formula & symmetry & functional & absorption cross section per unit volume of a small sphere in water from 400 to 700 nm [μm²/μm³] \\
\hline
Tl2YbS4 & Cccm & ML-r2SCAN+rVV10 & 4.96 \\